Crystal	Symmetry	Case	Method	Surface energy per unit area [J/m^2]
ZnSi(FeO3)2	R-3	(10-14) surface	ML-DFT (r2SCAN)	1.00
Ta2O	P-3m1	(10-14) surface	ML-DFT (r2SCAN)	1.79